Surrogate-model predictions (not first-principles results).

Task: estimate the ML-r2SCAN meta-GGA result for LaNdO₃ (#73).
Answer: direction-averaged coefficient of linear thermal expansion (CLTE) at 300 K 7.2 ppm/°C